A fitted model's guesses for real and hypothetical materials (not first-principles results).

Compound; Space group; Theory; Result
cubic BaO₆SrWZn; No. 216; ML-r2SCANh; clamped-ion dielectric permittivity ε(∞) 4.27
orthorhombic BeHf₃N₇ScSi; No. 26; ML-hybrid DFT (HSE06); clamped-ion dielectric permittivity ε(∞) 6.71
monoclinic KLi₇Nb₈O₄₈V₈; No. 15; ML-DFT (r2SCAN); high-frequency dielectric constant ε∞ (r2SCAN) 4.05
triclinic CsF₁₂K₃Mn₂; No. 1; ML-r2SCAN+U and HSE06; clamped-ion dielectric permittivity ε(∞) 2.14
orthorhombic S₃Sr₂Zn; No. 62; ML-DFT (r2SCAN); high-frequency dielectric constant ε∞ (r2SCAN) 4.88
orthorhombic Cl₃FV₂; No. 38; ML-r2SCAN+U and HSE06; clamped-ion dielectric permittivity ε(∞) 3.12
monoclinic lead diselenide (PbSe₂); No. 15; ML-HSE06, on the structure from r2SCAN+rVV10; electronic contribution to the relative permittivity at the HSE06 level 13.1
Ga8TaNb7O32; Cm; ML-hybrid DFT (HSE06); clamped-ion dielectric permittivity ε(∞) 3.96
hexagonal BSc₃Se₆; No. 176; ML-HSEsol; clamped-ion dielectric permittivity ε(∞) 7.41
YSbS3; Pnma; ML-hybrid DFT (HSE06); clamped-ion dielectric permittivity ε(∞) 7.83
pyrochlore dysprosium pyrogermanate; -; ML-DFT (r2SCAN); clamped-ion dielectric permittivity ε(∞) 4.08
monoclinic Al₂Na₄NbO₁₀Ta; No. 6; ML-DFT (r2SCAN); high-frequency dielectric constant ε∞ (r2SCAN) 3.67